crystal	method	remark	VBO (first layer − the second layer) [eV]
SrZr0.75Ti0.25O3/Ba0.5Pb0.5HfO3 on SrTiO3(001)	an ML model of a dielectric-dependent hybrid + SOC	this method failed a lab check	-0.84
BiScO3/AgTa0.5Nb0.5O3 heterojunction, (001) orientation, at the in-plane lattice constant of LaScO3	an ML model of a dielectric-dependent hybrid + SOC	this method failed a lab check	-0.02
β-(Al0.75In0.25)2O3/β-(Al0.625Ga0.375)2O3 heterojunction, (−201) orientation, at the in-plane lattice constant of β-Al0.5Ga1.5O3	an ML model of a dielectric-dependent hybrid + SOC	this method failed a lab check	0.31
PbSnO3/CaSnO3 heterojunction, (001) orientation, at the in-plane lattice constant of LaInO3	an ML model of a dielectric-dependent hybrid + SOC	this method failed a lab check	1.09
β-Ga2O3/β-(Al0.125Ga0.875)2O3 heterojunction, (001) orientation, at the in-plane lattice constant of β-Lu2O3	an ML model of a dielectric-dependent hybrid + SOC	this method failed a lab check	0.02
β-Ga2O3/β-Al1.5Ga0.5O3 on β-Al0.75Ga1.25O3(−201)	an ML model of a dielectric-dependent hybrid + SOC	this method failed a lab check	0.41
PbTiO3/Ba0.5Sr0.5Zr0.75Sn0.25O3 on KTa0.25Nb0.75O3(001)	an ML model of a dielectric-dependent hybrid + SOC	this method failed a lab check	1.57
NaTaO3/KTa0.75Nb0.25O3 heterojunction, (001) orientation, at the in-plane lattice constant of BaTi0.75Ge0.25O3	an ML model of a dielectric-dependent hybrid + SOC	this method failed a lab check	-0.06